Properties predicted by machine learning for real and hypothetical materials.

| crystal | method | remark | energy of formation ΔE<sub>f</sub> [eV per atom] |
|---|---|---|---|
| Hf<sub>0.55</sub>La<sub>0.2</sub>Si<sub>0.14</sub>Sr<sub>0.11</sub>O<sub>1.79</sub> glass | ML-r2SCAN+rVV10 | a learned potential made the glass | -3.62 |
| amorphous N82Y18 oxide | ML-r2SCAN+rVV10 | a learned potential made the glass | -1.57 |
| Bi<sub>0.66</sub>Zr<sub>0.34</sub>O<sub>1.67</sub> glass | ML-r2SCAN+rVV10 | a learned potential made the glass | -2.19 |
| In<sub>0.71</sub>Ta<sub>0.25</sub>Sn<sub>0.04</sub>O<sub>1.77</sub> glass | ML-r2SCAN+rVV10 | a learned potential made the glass | -2.19 |
| amorphous C39H33Si28 at 2.333 g/cm³ | ML-r2SCAN+rVV10 | a learned potential made the glass | 0.04 |
| glassy B<sub>23</sub>Ni<sub>54</sub>Ti<sub>23</sub> | ML-r2SCAN | a learned potential made the glass | -0.34 |
| amorphous Al56Zr28Ta16 oxide | ML-r2SCAN+rVV10 | a learned potential made the glass | -3.31 |
| amorphous Ge47Sb16Te27Se10 | ML-r2SCAN+rVV10 | a learned potential made the glass | 0.06 |